compound & symmetry & functional & remark & result \\
\hline
Ge(IO3)2 & Pbcn & ML-HSE & - & predicted bandgap energy 3.51 eV \\
Ag11CrV12F72 & C2/m & ML-r²SCAN & - & predicted bandgap energy 0.00 eV \\
CrO$_{7}$Si$_{2}$ & P4/mnc & ML-r²SCAN+U & - & formation energy per atom -2.38 eV per atom \\
C$_{2}$CdCoO$_{6}$ & P$\bar{1}$ & ML-r²SCAN+U and HSE06 & - & static dielectric constant ε$_{0}$ 8.2 \\
AtCd & P$\bar{3}$m1 & ML-r²SCAN & - & conduction-band effective mass 0.147 m_e \\
As$_{3}$Cu$_{2}$OU$_{2}$ & P4/nmm & ML-HSE & - & predicted bandgap energy 0.00 eV \\
interface of AgSbO$_{3}$ with K$_{0.5}$Ag$_{0.5}$SbO$_{3}$, strained to BaZr$_{0.75}$Hf$_{0.25}$O$_{3}$ (001) & - & an ML model of a dielectric-dependent hybrid with spin–orbit coupling & this method failed a lab check & VBO (AgSbO$_{3}$ − K$_{0.5}$Ag$_{0.5}$SbO$_{3}$) 0.16 eV \\
amorphous As21Si12S56Se11 & - & an ML model of a learned potential & - & volumetric mass density 2.58 g/cm^3 \\
interface of GaAs with Al$_{0.9375}$Ga$_{0.0625}$As$_{0.25}$P$_{0.75}$, strained to InP (001) & - & ML-HSE06 with spin–orbit coupling & this method failed a lab check & VBO (GaAs − Al$_{0.9375}$Ga$_{0.0625}$As$_{0.25}$P$_{0.75}$) 0.68 eV \\
CaPd$_{2}$Zn$_{3}$ & P6/mmm & ML-r²SCAN & - & G-modulus 39.8 GPa \\
Se$_{7}$TeTi$_{4}$ & P3m1 & ML-r²SCAN & - & formation energy per atom -1.23 eV per atom \\
cubic KBr(100)/tetragonal ScVO$_{4}$(110) interface & - & ML-r²SCAN+rVV10 with HSE06 band edges & - & VBO (KBr − ScVO$_{4}$) 1.60 eV \\